To the reader: each result here is what a machine-learned model estimates the named functional would give, not a calculation or measurement. Some random noise has been added.

Estimated r2SCAN segregation energy for the B_i defect sitting between the Pt film and the Si(110) surface (remark: an idealized interface): -3.7 eV.
The estimated r2SCAN number for the interfacial dopant segregation energy of the H interstitial sitting between the Rh2Ge film and the Si(001) surface (remark: an idealized interface) is -1.1 eV.
Within the estimated r2SCAN approximation, the interfacial dopant segregation energy for interstitial W located at the Si(110)/YGe boundary (remark: an idealized interface) takes the value -3.0 eV.
In estimated r2SCAN, the segregation energy per atom (most stable interface position minus a position inside the semiconductor) associated with Al (fcc) on SiGe(110) with the Fe interstitial at the interface (remark: an idealized interface) is about -2.4 eV.
Within estimated r2SCAN, the minimum segregation energy (interface minus semiconductor interior, at the most favourable site) for the Ag_i defect at the Ge(001) face beneath a layer of ScSi (CrB type) (remark: an idealized interface) comes to -2.4 eV.
Using estimated r2SCAN, we find that the segregation energy for an interstitial Zr atom where Rh2Sb (relaxed from COD 7222905) meets Si(001) (remark: an idealized interface) is -2.5 eV.
Here the segregation energy (dopant energy at the best interface site minus that inside the semiconductor) for a single As atom replacing Ge at the plane of contact between amorphous Lu2O3 and Ge(001) (remark: an idealized interface; a learned potential made the glass) is given by estimated r2SCAN as about -0.2 eV.
In estimated r2SCAN, the bulk-to-interface segregation energy associated with the Pd3Sn/SiGe(110) interface with S at an interstitial site (remark: an idealized interface) is -3.2 eV.
Going by estimated r2SCAN, the dopant segregation energy for the NiSi (MnP type)/Ge(001) heterointerface hosting a single H interstitial (remark: an idealized interface) should be -1.3 eV.
The short answer is that the estimated r2SCAN dopant segregation energy for Te occupying one Si site where Mo meets Si(110) (remark: an idealized interface) is -2.23 eV.
Applied to Al at an interstitial site at the buried interface of La-covered Si(111) (remark: an idealized interface), estimated r2SCAN gives the bulk-to-interface transfer energy (dopant energy at the best interface site minus that in the semiconductor) as about -3.2 eV.
